Surrogate-model predictions

Compound, Functional, Remark, Result
Mg(0001) on an andalusite-structured Al₂SiO₅(001) substrate, ML-r2SCAN+rVV10, this method failed a lab check: a work of adhesion's change between two substrates, work of interfacial separation per unit area 0.77 J/m²
film of Ti₃Ge(101) on CoSi₂(110), ML-r2SCAN+rVV10, -, interface separation energy 3.74 J/m²
film of ZnSiO₃(110) on HfSe₃(001), ML-r2SCAN+rVV10, -, interface separation energy 0.26 J/m²
film of SrSb₂O₆(10-12) on KF(100), ML-r2SCAN+rVV10, -, interface separation energy 0.57 J/m²
film of PtSn₂(111) on TaP(103), ML-r2SCAN+rVV10, -, interface separation energy 1.17 J/m²
film of Y₂C(10-14) on Nb₃Pt(100), ML-r2SCAN+rVV10, -, interface separation energy 3.03 J/m²
film of Ni₅Ge₃(110) on CdP₂(100), ML-r2SCAN+rVV10, this method failed a lab check: work of separation, interface separation energy 1.64 J/m²
Fm-3m VH2(111) on F-43m GaAs(111)A, ML-r2SCAN+rVV10, this method failed a lab check: work of separation, interface separation energy 0.95 J/m²